# Predictions of a model fitted to DFT for known or invented materials

Ba5W2O12 [C2/c] by ML-r2SCAN+U => hydrostatic bulk modulus 85 GPa
Rh7In [Fm-3m] by ML-r²SCAN => hydrostatic bulk modulus 249 GPa
ThHfSe [I4/mmm] by ML-r²SCAN => hydrostatic bulk modulus 97 GPa
TiTaMoSi [P4mm] by ML-r²SCAN => hydrostatic bulk modulus 195 GPa
Sc5Ga6Si4Ag18Pd12 [C2] by ML-r²SCAN => hydrostatic bulk modulus 120 GPa
Li2Ce14Nd2In7Si10 [P1] by ML-r²SCAN => hydrostatic bulk modulus 53 GPa
ScNi12B6 [R-3m] by ML-r²SCAN => hydrostatic bulk modulus 227 GPa
LaYTi3N6 [C2/c] by ML-r²SCAN => hydrostatic bulk modulus 174 GPa
C7H14N4O3 [P-1] by ML-r2SCAN+rVV10 => hydrostatic bulk modulus 14 GPa
Ta2Fe6C [I4/m] by ML-r²SCAN => hydrostatic bulk modulus 202 GPa
La2Mg4IrPt [Amm2] by ML-r²SCAN => hydrostatic bulk modulus 61 GPa
Zr8C3NbS4 [R-3m] by ML-r²SCAN => hydrostatic bulk modulus 160 GPa